At the ML-HSE06+SOC level, In0.25Al0.75N/Al0.25Ga0.75N, strained to Mg0.0625Zn0.9375O (0001) (remark: this method failed a lab check) shows a barrier height for holes going from In0.25Al0.75N to Al0.25Ga0.75N of -0.1 eV.
According to ML-HSE06+SOC, GaAs0.6875Sb0.3125/InAs, strained to In0.875Ga0.125As (001) (remark: this method failed a lab check) has a barrier height for holes going from GaAs0.6875Sb0.3125 to InAs of 0.4 eV.
At the ML-HSE06+SOC level, In0.75Ga0.25As0.75P0.25/AlAs0.8125Sb0.1875, strained to AlSb (001) (remark: this method failed a lab check) shows a barrier height for holes going from In0.75Ga0.25As0.75P0.25 to AlAs0.8125Sb0.1875 of 0.1 eV.
According to ML-HSE06+SOC, Ga0.375Al0.625As/Hg0.25Zn0.75Te, strained to InAs0.4375P0.5625 (110) (remark: this method failed a lab check) has a barrier height for holes going from Ga0.375Al0.625As to Hg0.25Zn0.75Te of -0.4 eV.
According to ML-HSE06+SOC, In0.875Ga0.125As/In0.125Al0.875As, strained to AlSb (001) (remark: this method failed a lab check) has a barrier height for holes going from In0.875Ga0.125As to In0.125Al0.875As of 0.2 eV.
According to ML-HSE06+SOC, In0.4375Ga0.5625As/In0.3125Al0.1875Ga0.5As0.5Sb0.5 on In0.25Ga0.75As(001) (remark: this method failed a lab check) has a barrier height for holes going from In0.4375Ga0.5625As to In0.3125Al0.1875Ga0.5As0.5Sb0.5 of -0.5 eV.
According to ML-HSE06+SOC, ZnS0.1875Se0.25Te0.5625/InAs0.625P0.375, strained to InP (001) (remark: this method failed a lab check) has a barrier height for holes going from ZnS0.1875Se0.25Te0.5625 to InAs0.625P0.375 of -0.3 eV.
According to ML-HSE06+SOC, In0.1875Al0.125Ga0.6875As/AlAs0.4375Sb0.5625, strained to GaAs (110) (remark: this method failed a lab check) has a barrier height for holes going from In0.1875Al0.125Ga0.6875As to AlAs0.4375Sb0.5625 of -0.3 eV.
According to ML-HSE06+SOC, In0.9375Ga0.0625As/In0.3125Ga0.6875Sb on In0.875Al0.125As(001) (remark: this method failed a lab check) has a barrier height for holes going from In0.9375Ga0.0625As to In0.3125Ga0.6875Sb of -0.8 eV.
At the ML-HSE06+SOC level, In0.5Ga0.5As0.5Sb0.5/Cd0.4375Mg0.5625S0.4375Se0.5625, strained to InP (001) (remark: this method failed a lab check) shows a barrier height for holes going from In0.5Ga0.5As0.5Sb0.5 to Cd0.4375Mg0.5625S0.4375Se0.5625 of 2.1 eV.
According to ML-HSE06+SOC, InAs/Cd0.8125Mg0.1875S0.5625Se0.4375, strained to ZnTe (001) (remark: this method failed a lab check) has a barrier height for holes going from InAs to Cd0.8125Mg0.1875S0.5625Se0.4375 of 1.1 eV.
At the ML-HSE06+SOC level, InAs0.4375P0.5625/In0.25Al0.25Ga0.5As, strained to GaAs0.875Sb0.125 (001) (remark: this method failed a lab check) shows a barrier height for holes going from InAs0.4375P0.5625 to In0.25Al0.25Ga0.5As of 0.1 eV.
At the ML-HSE06+SOC level, GaSb/In0.8125Al0.1875As on GaSb(110) (remark: this method failed a lab check) shows a barrier height for holes going from GaSb to In0.8125Al0.1875As of 0.7 eV.
At the ML-HSE06+SOC level, In0.1875Ga0.8125As0.625Sb0.375/InP, strained to In0.375Al0.625P (001) (remark: this method failed a lab check) shows a barrier height for holes going from In0.1875Ga0.8125As0.625Sb0.375 to InP of 0.9 eV.
At the ML-HSE06+SOC level, InP/In0.4375Ga0.5625As, strained to GaAs (110) (remark: this method failed a lab check) shows a barrier height for holes going from InP to In0.4375Ga0.5625As of -0.4 eV.
At the ML-HSE06+SOC level, Cd0.1875Mg0.8125S/In0.375Ga0.625P, strained to GaAs (001) (remark: this method failed a lab check) shows a barrier height for holes going from Cd0.1875Mg0.8125S to In0.375Ga0.625P of -1.8 eV.
At the ML-HSE06+SOC level, In0.25Al0.25Ga0.5As/Zn0.25Cd0.3125Mg0.4375S0.5Se0.5, strained to GaAs (001) (remark: this method failed a lab check) shows a barrier height for holes going from In0.25Al0.25Ga0.5As to Zn0.25Cd0.3125Mg0.4375S0.5Se0.5 of 1.5 eV.
According to ML-HSE06+SOC, In0.25Ga0.75As0.625Sb0.375/In0.3125Al0.0625Ga0.625As0.8125P0.1875 on InAs(001) (remark: this method failed a lab check) has a barrier height for holes going from In0.25Ga0.75As0.625Sb0.375 to In0.3125Al0.0625Ga0.625As0.8125P0.1875 of 0.2 eV.
According to ML-HSE06+SOC, AlAs/Al0.8125Ga0.1875P on In0.3125Al0.6875P(001) (remark: this method failed a lab check) has a barrier height for holes going from AlAs to Al0.8125Ga0.1875P of 0.3 eV.
At the ML-HSE06+SOC level, AlAs0.875Sb0.125/Cd0.9375Mg0.0625S0.75Te0.25, strained to ZnTe (110) (remark: this method failed a lab check) shows a barrier height for holes going from AlAs0.875Sb0.125 to Cd0.9375Mg0.0625S0.75Te0.25 of 0.8 eV.
At the ML-HSE06+SOC level, GaAs0.1875Sb0.8125/In0.5Al0.5As, strained to InP (001) (remark: this method failed a lab check) shows a barrier height for holes going from GaAs0.1875Sb0.8125 to In0.5Al0.5As of 1.0 eV.
According to ML-HSE06+SOC, CdS0.875Se0.125/In0.4375Al0.1875Ga0.375As, strained to GaAs (001) (remark: this method failed a lab check) has a barrier height for holes going from CdS0.875Se0.125 to In0.4375Al0.1875Ga0.375As of -1.3 eV.
According to ML-HSE06+SOC, GaP/In0.125Al0.875As0.9375P0.0625, strained to Ge (110) (remark: this method failed a lab check) has a barrier height for holes going from GaP to In0.125Al0.875As0.9375P0.0625 of 0.1 eV.
According to ML-HSE06+SOC, Al0.4375Ga0.5625Sb/Al0.0625Ga0.9375Sb, strained to InP (001) (remark: this method failed a lab check) has a barrier height for holes going from Al0.4375Ga0.5625Sb to Al0.0625Ga0.9375Sb of -0.2 eV.
At the ML-HSE06+SOC level, In0.5625Ga0.4375As0.875P0.125/Al0.75Ga0.25As0.375Sb0.625 on In0.375Al0.625As(001) (remark: this method failed a lab check) shows a barrier height for holes going from In0.5625Ga0.4375As0.875P0.125 to Al0.75Ga0.25As0.375Sb0.625 of -0.3 eV.
According to ML-HSE06+SOC, AlAs/MgS0.25Se0.5625Te0.1875, strained to GaAs (001) (remark: this method failed a lab check) has a barrier height for holes going from AlAs to MgS0.25Se0.5625Te0.1875 of 0.8 eV.
According to ML-HSE06+SOC, Cd0.5625Mg0.4375Te/Zn0.3125Cd0.6875Te, strained to CdTe (001) (remark: this method failed a lab check) has a barrier height for holes going from Cd0.5625Mg0.4375Te to Zn0.3125Cd0.6875Te of -0.3 eV.
According to ML-HSE06+SOC, Al0.1875Ga0.8125As/Al0.8125Ga0.1875As0.6875P0.3125, strained to GaAs (110) (remark: this method failed a lab check) has a barrier height for holes going from Al0.1875Ga0.8125As to Al0.8125Ga0.1875As0.6875P0.3125 of 0.5 eV.
According to ML-HSE06+SOC, InAs0.3125P0.6875/InP0.625Sb0.375, strained to InP (001) (remark: this method failed a lab check) has a barrier height for holes going from InAs0.3125P0.6875 to InP0.625Sb0.375 of -0.7 eV.
According to ML-HSE06+SOC, In0.375Ga0.625As/InAs0.0625P0.9375, strained to InAs (001) (remark: this method failed a lab check) has a barrier height for holes going from In0.375Ga0.625As to InAs0.0625P0.9375 of 0.4 eV.
According to ML-HSE06+SOC, Ge/In0.0625Al0.125Ga0.8125P0.875Sb0.125, strained to GaAs (001) (remark: this method failed a lab check) has a barrier height for holes going from Ge to In0.0625Al0.125Ga0.8125P0.875Sb0.125 of 0.7 eV.
According to ML-HSE06+SOC, Si0.1875Ge0.75Sn0.0625/In0.3125Al0.5Ga0.1875P, strained to GaAs (110) (remark: this method failed a lab check) has a barrier height for holes going from Si0.1875Ge0.75Sn0.0625 to In0.3125Al0.5Ga0.1875P of 1.3 eV.